Neural-network predictions for materials that may not exist (not calculations).

ML-r2SCAN+rVV10 run on Ag1 Mg1 P1 S4 (space group I-4), (301) surface plane finished: surface energy = 0.48 J/m²